Estimates, from a fitted model

# ML-estimated electron affinity χ [eV]; ML-estimated heat conductivity [W/(m K)]; ML-estimated shear modulus G [GPa]; ML-estimated melting point [kelvins]; ML-estimated enthalpy of formation from the elements [eV per atom]
Na$_{4}$ZnC$_{6}$S$_{6}$N$_{6}$ is 2.25, 1.46, 7.7, 530, -0.25
SbBr$_{5}$ (antimony pentabromide) is 5.05, 0.79, 4.5, 320, -0.47
Bi$_{0.06}$Gd$_{1.94}$O$_{3}$ is 0.89, 3.37, 58, 2400, -3.7
Ga$_{0.3}$Al$_{0.7}$Sb is 4.04, 16.0, 31, 1100, -0.25
H$_{8}$C$_{2}$OS$_{2}$Br$_{2}$N$_{4}$ is 2.76, 1.13, 5.4, 390, -0.18
CsPd is 1.46, 1.94, 7.0, 800, -0.08
RbBaSb is 1.39, 0.81, 10, 1200, -0.9
Ca$_{0.13}$Cd$_{0.87}$Te is 4.30, 1.28, 12, 1200, -0.64
AlS$_{2}$GaSe is 3.52, 1.94, 23, 1300, -1.1